# Predictions of a model fitted to DFT for real and hypothetical materials

## Ta3Os (Pm-3n)
ML-r2SCAN+rVV10 results
electronic density of states at the Fermi level N(E_F): 0.6 per eV per atom